Estimates, from a fitted model

For each compound: ML-estimated band gap [electronvolts]; ML-estimated high-frequency dielectric constant; ML-estimated volume per atom [Å³]; ML-estimated Debye temperature θ_D [K]; ML-estimated static dielectric constant
In1.79Ga0.21HgSe4 (indium gallium mercury selenide) is 1.4, 7.6, 28, 175, 13
PbPtNb3NaO11 is 2.3, 5.9, 12.7, 381, 49
SrP0.6C2S2N1.4 is 4.1, 3.8, 19.9, 262, 7.6
perovskite RhBiO3 is 1.0, 10, 12.2, 349, 31
Os0.2Ru0.8Se2 (osmium ruthenium selenide) is 0.9, 16, 17.4, 382, 20
MoZnSe4 (molybdenum zinc selenide) is 1.4, 7.6, 25, 194, 10
Hg0.8Cd0.2ZnTe2 (mercury cadmium zinc telluride) is 0.8, 9, 31, 172, 14
orthorhombic Ag1.92Cu0.08HgSnS4 (Pmn21, No. 31) is 1.3, 7.2, 24, 187, 12
Cu1.35Ag0.65SnHgS4 is 0.9, 8, 22, 223, 14
Ca2H7NiSm is 1.4, 5.8, 11.1, 465, 13
In0.67Ga0.33P (indium gallium phosphide) is 1.7, 9, 24, 336, 12
H8N3Na is 4.6, 2.2, 9.3, 396, 4.6
V3Sr2S5N18 is 2.2, 4.6, 15.7, 303, 7.9
BaCu2Ge0.12Sn0.88Se4 is 1.6, 7.4, 26, 218, 12
BaCoC2O6 is 3.8, 3.0, 12.2, 377, 8
CaMg1.31Zn0.69N2 (calcium magnesium zinc nitride) is 2.7, 5.2, 13.1, 581, 16
EuAg2SiS4 (P3121) is 2.3, 5.8, 22, 217, 11
K0.315Rb0.105Bi2Se3 (potassium rubidium bismuth selenide) is 0.57, 15, 30, 157, 70
FeNd4Sb2S10 is 0.9, 7.9, 22, 264, 24
orthorhombic SrSiCdSe4 (Ama2, No. 40) is 2.9, 5.7, 27, 211, 11
CdSe0.23S0.77 is 2.2, 5.4, 26, 207, 9
calcium arsenide (Ca3As2) is 1.6, 7.3, 28, 296, 15
Cs2SnI3.07Br2.93 is 1.6, 4.1, 40, 105, 8
Zn(ClO3)2 (P21) is 6.9, 2.7, 14.5, 268, 5.9
orthorhombic Ba2HoGaTe5 (barium holmium gallium telluride) (Cmc21, No. 36) is 1.1, 7.4, 35, 173, 15
SnH5CI1.6Br1.4N2 is 1.9, 3.9, 19.3, 151, 7.1
Ce8P2S15 is 2.2, 6.3, 24, 283, 15
Fe2Li4P2N2O15 is 2.6, 2.9, 10.9, 471, 8
Ag16AlRb3Te9Se2 is 0.8, 9, 27, 139, 14
Ni3PO4F3 is 4.7, 2.8, 10.9, 496, 6.1
Pb0.5Ge0.5Se is 0.79, 13, 26, 165, 28
CdSb0.02Pt0.98F6 (R-3) is 3.4, 2.7, 13.8, 230, 5.4